Estimated by a model fitted to DFT

ML-estimated HSE06 gives Cl in place of one Si atom paired with Mg on the Si site in 4H-SiC a binding energy for all-neutral constituents of 3.93 eV. estimated HSE06 predicts that Sn replacing an Al atom paired with Y substituting for Al in alpha-Al2O3 has a neutral binding energy of 0.13 eV. ML-HSE06 gives the Mo_Cd-Y_Cd pair in cubic CdTe a binding energy (positive if they attract) (Mo_Cd(0) + Y_Cd(+1) → Mo_Cd–Y_Cd(+1)) of 0.1 eV. estimated HSE06 predicts that a nearest-neighbor pair of Sr at a Mg site and Sc in place of one Mg atom in rock-salt MgO has a binding energy for Sc_Mg(0) + Sr_Mg(0) + e⁻ → Sc_Mg–Sr_Mg(-1) of 0.22 eV. ML-predicted HSE06 gives a complex of As substituting for O and a Cr interstitial in wurtzite ZnO a binding energy for E_F pinned at the valence band's top of -0.38 eV. ML-predicted HSE06 gives substitutional arsenic on the oxygen sublattice next to tungsten at a hafnium site in monoclinic HfO2 a binding energy (positive if they attract) (As_O(-1) + W_Hf(0) → As_O–W_Hf(-1)) of 0.82 eV. ML-predicted HSE06 gives nitrogen at a carbon site next to oxygen at a carbon site in cubic diamond (C) a pair binding energy at total charge 0 of 3.74 eV. estimated HSE06 predicts that W at an interstitial site immediately neighbouring one Na atom in an interstitial position in 2H-WS2 (P63/mmc) has a binding energy (positive if they attract) (between neutral defects) of 0.84 eV.